Estimates for ideal, clean interfaces

1. C2/m Nb2Se(001) on P3221 CaIr2P2(10-10): ML-r2SCAN+rVV10 (remark: this method failed a lab check: work of separation) work of separation 1.56 J m⁻²
2. P6/mmm AlB<sub>2</sub>(0001) with a P6/mmm ThIr<sub>5</sub>(0001) overlayer: ML-r2SCAN+rVV10 work of separation 6.54 J m⁻²
3. P63/m PrBr3(11-20) on P4/nmm BaHBr(001): ML-r2SCAN+rVV10 work of separation 0.26 J m⁻²
4. Cmcm YGe(001) with a Fm-3m Au(111) overlayer: ML-r2SCAN+rVV10 work of separation 2.16 J m⁻²
5. Pm-3m TbZn(110) on Fd-3m ZnGa2O4(110): ML-r2SCAN+rVV10 (remark: this method failed a lab check: work of separation) work of separation 2.78 J m⁻²
6. Pmmn Ag<sub>3</sub>Sn(021) with a P6<sub>3</sub>/mmc Ru(10-11) overlayer: ML-r2SCAN+rVV10 work of separation 3.1 J m⁻²
7. P6/mmm NbAu2(11-20) on Fm-3m ThP(100): ML-r2SCAN+rVV10 work of separation 2.57 J m⁻²
8. I4<sub>1</sub>/amd HfSiO<sub>4</sub>(101) with a Pm-3m HoRh(100) overlayer: ML-r2SCAN+rVV10 (remark: this method failed a lab check: work of separation) work of separation 2.14 J m⁻²
9. F-43m GaP(110) with a Pm-3m CsPbF<sub>3</sub>(110) overlayer: ML-r2SCAN+rVV10 work of separation 0.53 J m⁻²
10. Fm-3m SrS(100) with a Pm-3m SrMg(110) overlayer: ML-r2SCAN+rVV10 (remark: this method failed a lab check: work of separation) work of separation 0.47 J m⁻²
11. Pnma SrHfO<sub>3</sub>(010) with a P6/mmm YSi<sub>2</sub>(10-10) overlayer: ML-r2SCAN+rVV10 (remark: this method failed a lab check: work of separation) work of separation 1.23 J m⁻²
12. F-43m GaAs(110) on P4/nmm BaHfN2(001): ML-r2SCAN+rVV10 work of separation 0.5 J m⁻²
13. R-3m CsICl<sub>2</sub>(01-12) with an I4/mmm OsAl<sub>2</sub>(001) overlayer: ML-r2SCAN+rVV10 work of separation 1.55 J m⁻²
14. R-3m RbTmS<sub>2</sub>(10-14) with a P-4m2 CdZnTe<sub>2</sub>(112) [zincblende (110)] overlayer: ML-r2SCAN+rVV10 work of separation 0.43 J m⁻²
15. Cr(110)/rhenium diboride-structured ReB<sub>2</sub>(10−10) interface: ML-r2SCAN+rVV10 (remark: this method has passed no lab check, and failed one on pairs that react) work of separation 5.34 J m⁻²
16. Ima2 Sr<sub>2</sub>In<sub>2</sub>O<sub>5</sub>(100) with a Pm-3m Mg<sub>3</sub>NF<sub>3</sub>(100) overlayer: ML-r2SCAN+rVV10 work of separation 1.36 J m⁻²
17. R-3m SrSn2As2(0001) on Fd-3m LiGa(100): ML-r2SCAN+rVV10 work of separation 0.66 J m⁻²
18. Fm-3m CeO<sub>2</sub>(111) with a P4/nmm PaAs<sub>2</sub>(001) overlayer: ML-r2SCAN+rVV10 (remark: this method failed a lab check: work of separation) work of separation 1.49 J m⁻²
19. P6<sub>3</sub>/mmc Co(10-11) with a Fm-3m Ni(100) overlayer: ML-r2SCAN+rVV10 work of separation 4.61 J m⁻²
20. Pd(001) on Ca-ended CaSnO3(010) (orthorhombic perovskite structure): ML-r2SCAN+rVV10 (remark: this method failed a lab check: a work of adhesion's change between two substrates) work of separation 1.22 J m⁻²
21. P4<sub>2</sub>/mnm MgF<sub>2</sub>(100) with a Fddd TiSi<sub>2</sub>(111) overlayer: ML-r2SCAN+rVV10 (remark: this method failed a lab check: work of separation) work of separation 0.26 J m⁻²
22. Pnma LaGaO<sub>3</sub>(001) with a F-43m InAs(110) overlayer: ML-r2SCAN+rVV10 work of separation 0.8 J m⁻²
23. Pm-3m KMgF<sub>3</sub>(110) with an I4/mmm BaO<sub>2</sub>(001) overlayer: ML-r2SCAN+rVV10 work of separation 0.5 J m⁻²
24. R-3m AgScO2(0001) on Fd-3m Si(110): ML-r2SCAN+rVV10 work of separation 2.11 J m⁻²